Crystal & Symmetry & Functional & Interband ε2 (0.75 eV) \\
\hline
Mo₂V₃Cr & R-3m, no. 166 & ML-r2SCAN & 45.9 \\
MnCrP4Au & Cmm2 & ML-r2SCAN & 21.6 \\
Ba₃Al₂Ga₉ & Immm, no. 71 & ML-r2SCAN & 47.8 \\
ordered Mg₀.₇₅Zn₀.₂₅Pd₃ & P4/mmm, no. 123 & ML-r2SCAN & 40.6 \\
Pd₃PO₈ & Pmna, no. 53 & ML-r2SCAN & 7.2 \\
Pd₈Si₂Mn & C2/m, no. 12 & ML-r2SCAN & 44.3 \\
Zr₄Nb₂Mo₃C₉ & C2/m, no. 12 & ML-r2SCAN & 46.4 \\
AcAl3CoCu2Ni2 & Pmc21 & ML-r2SCAN & 56 \\